Throughout this document, values are a machine-learned model's estimates of what the named functional would produce, not calculations or measurements. Some random noise has been added.

Applied to bulk 2H-MoS2 with the N_i defect sitting right next to P on the S sublattice, surrogate HSE06 gives the binding energy (cost of moving the two defects far apart, all species neutral) as 2.11 eV.
The predicted defect-pair binding energy (all species neutral, positive for attraction) for a single Mn interstitial trapped at the V_Al defect in AlN, using surrogate HSE06, is 10.10 eV.
This section concerns Ni at an interstitial site in the first coordination shell of substitutional Cr on the Si site in SiGe, ordered as zinc blende (the real alloy is random), whose neutral complex binding energy in surrogate HSE06 is about 1.6 eV.
In this work, the relaxed work of separation (cost per unit area of detaching the film, with the impurity on the more favourable face) for Re(0001) on WO3(010) (monoclinic tungsten trioxide structure) with a sheet density of 1.4e15 B atoms per cm² trapped beneath the film (remark: this method failed a lab check: a work of adhesion's change between two substrates) at the surrogate r2SCAN+rVV10 level is 0.7 J/m².
Property: binding energy (neutral pair relative to its separate neutral parts, positive if bound); system: the nearest-neighbour pair of the Pt interstitial and an interstitial Cl atom in α-Al2O3; surrogate HSE06 value: about 5.40 eV.
Going by surrogate r2SCAN, the segregation energy per dopant atom for In at a site normally held by Si at the interface of Si(001) with an overlayer of amorphous Ta0.6Si0.4O2.3 (remark: an idealized interface; a learned potential made the glass) should be -0.3 eV.
Within the surrogate HSE06 approximation, the binding energy (cost of moving the two defects far apart, all species neutral) for the first-neighbour pair formed by Cl at an interstitial site and the Ag_i defect in zinc-blende GaAs takes the value about 0.7 eV.
Method: surrogate HSE06; property: pair binding energy (energy of the isolated neutral defects minus that of the neutral pair); structure: a single Hf atom replacing B and Ca occupying one B site in adjacent positions in the BN (F-43m) lattice; value: about 3.68 eV.
Turning to an interstitial Pt atom directly beside one Ta atom in an interstitial position in zinc-blende GaAs (remark: all defects neutral), the surrogate HSE06 defect-pair binding energy amounts to 0.77 eV.
Method: surrogate HSE06; property: cluster binding energy (isolated neutral vacancy and dopants minus the neutral cluster); structure: the dopant-decorated vacancy GaZn2V in Si (Fd-3m); value: 5.12 eV.
If surrogate r2SCAN is used for the Mo_i defect at the Si(001) face beneath a layer of WGe2 (MoSi2 type) (remark: an idealized interface), the resulting segregation energy (best interface site versus semiconductor bulk, negative values favour pile-up) is about -1.73 eV.
In the surrogate r2SCAN description of PdCoO2(01-12) (delafossite structure) covered first with Zr impurities at 1.4e15 cm⁻² and then with CuPd(110) (remark: not checked against measurements), the relaxed work of separation (cost per unit area of detaching the film, with the impurity on the more favourable face) is 1.6 J/m².
Here the pair binding energy for an interstitial Al atom and a single Na interstitial side by side in Ge (Fd-3m) (remark: all defects neutral) is given by surrogate HSE06 as about 1.2 eV.
